Formula & Symmetry & Functional & η_max of an ideal 0.5 μm thick solar cell (direct transitions only) [%] \\
\hline
Sr3P4O13 & P-1 & ML-r2SCAN shifted to the HSE06 gap & 0.0 \\
SrAs2F12 & P1 & ML-r2SCAN+rVV10 shifted to the HSE06 gap & 0.0 \\
FrCo(SeO4)2 & P-1 & ML-r2SCAN+U shifted to the HSE06 gap & 3.8 \\
Sc4H4ICl6F & Cm & ML-r2SCAN+rVV10 shifted to the HSE06 gap & 2.6 \\
LiNpClF4 & C2 & ML-r2SCAN shifted to the HSE06 gap & 0.3 \\
SrNb2S4 & Pbcm & ML-r2SCAN shifted to the HSE06 gap & 16.2 \\
Li2BiInSe4 & C2 & ML-r2SCAN shifted to the HSE06 gap+SOC & 22.8 \\
LiPr2Ge2N4F3 & P3m1 & ML-r2SCAN shifted to the HSE06 gap & 1.2 \\
NdO2H & Cmc21 & ML-r2SCAN+U+rVV10 shifted to the HSE06 gap & 0.1 \\
C16H18ClTmO & P-1 & ML-r2SCAN+rVV10 shifted to the HSE06 gap & 0.1 \\
CrSb2O6 & P-1 & ML-r2SCAN+U shifted to the HSE06 gap & 19.6 \\
Tl2PoCl4F2 & C2/m & ML-r2SCAN+rVV10 shifted to the HSE06 gap & 0.4 \\